Machine-learning estimates, not calculations

Crystal	Symmetry	Case	Functional	Remark	Result
sapphire (alumina)	-	Zn incorporated on the Al sublattice adjacent to Li incorporated on the Al sublattice	ML-predicted HSE	-	Eb (neutral defects, positive means attraction) 0.54 eV
cubic aluminum arsenide	-	Ni at an interstitial site adjacent to K incorporated on the Al sublattice	ML-HSE	shallow levels aren't counted	(0/−) defect level above the top of the valence band 1.11 eV
diamond-cubic germanium	-	C at an interstitial site adjacent to a P substitutional	surrogate HSE	-	Eb (Fermi level in the middle of the gap, positive means attraction) 0.59 eV
yttrium fluoride	Pnma	W hopping between interstitial positions, orthorhombic, q = +3	surrogate r²SCAN	-	migration barrier 2.03 eV
GaP	F-43m	Bi migration by the interstitial mechanism, zinc-blende, charge +1	ML-estimated r²SCAN	-	migration barrier 1.09 eV
LaAlO3	R-3c	S migration by the interstitial mechanism, rhombohedral, charge 0	ML-r²SCAN	-	migration barrier 1.14 eV
BN	P63/mmc	Y migration by the interstitial mechanism, hexagonal, charge +3	estimated r²SCAN	-	migration barrier 0.83 eV
magnesium oxide	Fm-3m	S hopping between interstitial positions, rock-salt, q = -2	estimated r²SCAN	-	migration barrier 1.7 eV